Neural-network predictions for materials that may not exist (not first-principles results).

When a pair of Sr_Tl and Tl_Sr antisite defects in strontium thallium oxide SrTl2O4 (space group Pnma) (charge: 0) is calculated with ML-DFT (r2SCAN), the total energy change on exchanging the positions of two nearby atoms is 1.32 eV.